ML-r2SCAN shifted to the HSE06 gap predicts that IrFr₄O₄ (space group #12) has a direct absorption edge (α = 10 μm⁻¹) of 3.12 eV.
ML-hybrid DFT (HSE06) gives CdCs₄I₆ (space group #128) an estimated lowest direct bandgap including spin-orbit interaction of 3.46 eV.